Machine-learning estimates, not calculations

ML-estimated HSE06 hybrid DFT gives Zn on Ti's site next to interstitial Cu in anatase TiO2 in I41/amd a binding energy (positive if they attract) (Zn_Ti(-1) + Cu_i(+2) → Zn_Ti–Cu_i(+1)) of 0.83 eV.

estimated HSE06 hybrid DFT gives a nearest-neighbor Be(Hf)–V(Hf) pair in m-HfO₂ a binding energy (positive if they attract) (Be_Hf(-1) + v_Hf(0) → Be_Hf–v_Hf(-1)) of 1.45 eV.

ML-HSE06 hybrid DFT predicts that a nearest-neighbor Te(O)–Oᵢ pair in beta-Ga₂O₃ has a binding energy (positive if they attract) (Te_O(+4) + O_i(+1) → Te_O–O_i(+5)) of 0.72 eV.

estimated HSE06 hybrid DFT gives Fe on Al's site next to interstitial Cr in α-Al2O3 in R-3c a binding energy (positive if they attract) (Fe_Al(0) + Cr_i(+3) → Fe_Al–Cr_i(+3)) of 0.25 eV.

ML-estimated HSE06 hybrid DFT gives a nearest-neighbor Na(Zn)–O(Se) pair in zincblende ZnSe in F4̄3m a binding energy (positive if they attract) (Na_Zn(-1) + O_Se(0) → Na_Zn–O_Se(-1)) of 0.75 eV.

surrogate HSE06 hybrid DFT predicts that a nearest-neighbor N(P)–Fᵢ pair in zincblende InP in F4̄3m has a binding energy (positive if they attract) (Fermi level at the valence band's top) of 0.56 eV.

estimated HSE06 hybrid DFT gives a nearest-neighbor As(Sn)–Cᵢ pair in rutile SnO₂ a binding energy (positive if they attract) (Fermi level at the conduction band's bottom) of 1.91 eV.

surrogate HSE06 hybrid DFT gives a nearest-neighbor Sc(Al)–Beᵢ pair in w-AlN a binding energy (positive if they attract) (between neutral defects) of 0.51 eV.